Estimates, from a fitted model

Each compound, then its ML-estimated a lattice parameter [angstroms]
FeCoMo3O8 (iron cobalt molybdenum oxide) (P63mc) = 5.717
Ag10Zn2As4S13 (I-43m) = 10.27
HfNbTaMoZrC5 (Fm-3m) = 4.680
intermetallic La17Sn4 (F-43m) = 6.45
Cr0.8Y1.2O3 (R-3c) = 5.583
intermetallic Ti0.87Hf0.13Ni1.04Sn (F-43m) = 6.112
Ca3(LaO3)As (P63/mmc) = 4.303
HoAgAs2 (holmium silver arsenide) (P4/nmm) = 3.978